Formula & Symmetry & Method & Result \\
\hline
AuNa2RbO2 & Pnnm, orthorhombic & ML-HSE & estimated VBM–CBM gap 3.45 eV \\
CuGa2LaSr2P4 & P21/c, monoclinic & ML-r²SCAN & total (electronic + ionic) dielectric constant 20.0 \\
SnMnCr2Ti4(112) slab & P-4m2, tetragonal & ML-r²SCAN & surface energy 1.79 J m⁻² \\
YLa2Tl3S6 & C2/m, monoclinic & ML-r²SCAN+rVV10 & average electron effective mass 1.24 m_e \\